Estimated by a model fitted to DFT

- SiC, +3 state of interstitial N, 4H: ML-estimated HSE06 migration barrier 1.74 eV